Surrogate-model predictions

Formula; Functional; Work of separation [J/m²]
Fd-3m TiW(111) [bcc (111)] on Fm-3m Al(110); ML-predicted r2SCAN+rVV10; 4.35